ML estimates for possibly hypothetical materials (not first-principles results).

crystal	symmetry	case	method	remark	defect formation enthalpy with the Fermi energy at midgap [eV]
Ca6HfO8	Fm-3m	Li on Ca's site, in the growth that favours it most	ML-r2SCAN with HSE06 band edges	further charges may be stable	-0.05
MgCdS2	Pna21	interstitial S, in the growth that favours it most	ML-r2SCAN+rVV10 with HSE06 band edges	further charges may be stable	1.49